Estimates from a network trained on simulations for real and hypothetical materials (not simulated directly).

| Compound | Symmetry | Case | Functional | Remark | Result |
|---|---|---|---|---|---|
| Ni2CoZn3(PO4)6 | P1 | - | ML-r²SCAN+U | - | pressure coefficient of the band gap dE_g/dP 21 meV/GPa |
| Sc2ZnO4 | C2/m | (001) surface, from the bulk band edges | ML-r²SCAN | - | electron affinity 2.87 eV |
| Fe9Ir3PdRh3 | I-42m | - | ML-r²SCAN | - | reflectivity for light of wavelength 650 nm 58.1 % |
| C9H10AgNO3 | P21 | - | ML-r²SCAN+rVV10 shifted to the HSE06 gap | - | photon energy at which the direct absorption coefficient reaches 1 μm⁻¹ 4.62 eV |
| Cr2In4Si | I4/mmm | - | ML-r²SCAN | - | Young's modulus 90 GPa |
| UNi2H2PtO8 | P-42_1m | - | ML-r²SCAN | - | max. thickness-mode k² 0.12 % |
| CaRh4Zn2 | I4/mmm | - | ML-r²SCAN | - | density of states at the Fermi energy 0.80 per eV per atom |
| LaRuSe2 | P4/nmm | - | ML-r²SCAN+rVV10 | - | reflectivity for light of wavelength 650 nm 39.4 % |
| Au3Ga5 | C2/c | - | ML-r²SCAN | - | V/N 18.6 Å3/atom |
| SrRh2Ga3 | Cmcm | - | ML-r²SCAN | - | lowest bulk plasmon energy 13.5 eV |
| U2Ir2In | P4/mbm | - | ML-r²SCAN | - | L* (CIELAB colour) 78.4 |
| film of GdSb(100) on Al(110) | - | - | ML-r²SCAN+rVV10 | - | contact potential difference Φ(GdSb) − Φ(Al) -0.07 eV |
| CaCoBaF4 | Imma | - | ML-r²SCAN+U shifted to the HSE06 gap | - | refractive index for 589 nm light polarised parallel to the c-axis 1.67 |
| TiTaInRu | P4mm | - | ML-r²SCAN | - | reflectivity for light of wavelength 650 nm 54.6 % |
| Ca2Gd(BO3)2Br | P2_1/m | - | ML-r²SCAN | - | elastic tensor component C66 39.4 GPa |
| Mn8Be32FeCo7 | P63mc | - | ML-r²SCAN | - | reflectivity for light of wavelength 633 nm 54.6 % |
| KIrTeO6 | Imma | - | ML-r²SCAN | - | maximum local spin magnetic moment μ_spin within a sphere 0.60 μB |
| Sr8Rh3TiO16 | I-42m | - | ML-r²SCAN | - | ρλ along the worst axis 244 ×10⁻¹⁶ Ω m² |
| NaPaN2 | I4_1/amd | - | ML-r²SCAN shifted to the HSE06 gap+SOC | - | Δn(λ → ∞) 0.170 |
| CoSnNbO6 | P321 | - | ML-r²SCAN+U | - | phonon contribution to the Helmholtz free energy (T = 100 K) 74.0 meV per atom |
| Sr4Al3Ga2Co3Si8 | P-4m2 | - | ML-r²SCAN | - | DOS at the Fermi level 0.322 per eV per atom |
| C6H4BaN2O5 | P2_1/c | - | ML-HSE | - | predicted smallest direct band-gap energy E_g,dir 4.52 eV |
| amorphous Zn86Si14 oxide | - | - | ML-r²SCAN+rVV10 | a learned potential made the glass | mean nearest-neighbour bond distance 1.933 Å |
| Sn6SbCI3O4F10 | P-1 | - | ML-rev-vdW-DF2 | - | mass density 4.78 g/cm^3 |
| Y3SeBr7 | P3m1 | - | ML-r²SCAN+SOC | - | magnitude of the valence-band spin splitting 12.82 meV |
| C12H12F4O8Cd | P-1 | - | ML-r²SCAN+rVV10 and r²SCAN | - | intensity of the strongest infrared line 4401 km/mol |
| LiMg2ZnNiPt | R3m | - | ML-r²SCAN | - | cohesive energy (E_coh) 3.19 eV atom⁻¹ |
| Ti2CuAs | Amm2 | - | ML-r²SCAN | - | reflectivity for light of wavelength 450 nm 45.9 % |
| CaLaCo6As4P4Ir6 | P4mm | - | ML-r²SCAN | - | DOS at the Fermi level 0.323 per eV per atom |
| CeY2H6 | Immm | - | ML-r²SCAN | - | cohesive energy (E_coh) 3.60 eV atom⁻¹ |
| C6H12N2O8S2 | P-1 | - | ML-r²SCAN+SOC | - | r2SCAN gap with SOC 4.63 eV |
| LaMgPO | P3m1 | - | ML-r²SCAN | - | phonon contribution to the Helmholtz free energy (T = 100 K) 43.4 meV per atom |